Neural-network predictions for materials that may not exist (not first-principles results).

Within ML-r²SCAN+U, Pb2CoSiO6 (0 0 1) (space group P2_1/c, no. 14) is found to have a direction-averaged surface stress (tensile positive) of 0.58 N/m.

Within ML-r²SCAN shifted to the HSE06 gap, Ca6As2Se3 (space group C2/m) is found to have a zero-frequency electronic refractive index of 2.43.

Within ML-r²SCAN+rVV10, ZnPdBr6 (space group C2, no. 5) is found to have an energy spacing of the two uppermost valence bands of 0.046 eV.

Within ML-hybrid DFT (HSE06), Sn2ClH3 (space group Cmcm, no. 63) is found to have a double refraction of 0.260.